formula, method, volumetric mass density [g/cm^3]
amorphous As20Sb15Te8Se57, an ML model of a learned potential, 4.76
amorphous Si0.7Y0.22La0.08O0.964N0.591, an ML model of a learned potential, 3.67
amorphous Si8As50Te26S16, an ML model of a learned potential, 4.32
amorphous Si37Y32Mg31 oxide, an ML model of a learned potential, 3.64
amorphous Ta0.43Si0.38Sc0.19O1.06N0.707, an ML model of a learned potential, 5.53
amorphous Si44Al43La13 oxynitride with 10% N, an ML model of a learned potential, 3.22
amorphous S24B11Te65, an ML model of a learned potential, 4.83
amorphous Ge16Sb18Te14Se52, an ML model of a learned potential, 4.74
amorphous La64As28Sc8 oxynitride with 20% N, an ML model of a learned potential, 5.53
amorphous Al67Si29Sr4 oxide, an ML model of a learned potential, 2.77
amorphous S60La30Ti10 oxide, an ML model of a learned potential, 3.89
amorphous Si0.58Ta0.37Sc0.05O1.08N0.72, an ML model of a learned potential, 4.86
amorphous Ge15Si13As29Te35Se8, an ML model of a learned potential, 4.66
amorphous As23Sb15Se62, an ML model of a learned potential, 4.62
amorphous 29.5Y2O3·48.5SiO2·22La2O3, an ML model of a learned potential, 4.81
amorphous Ge24As13Sb19S44, an ML model of a learned potential, 3.95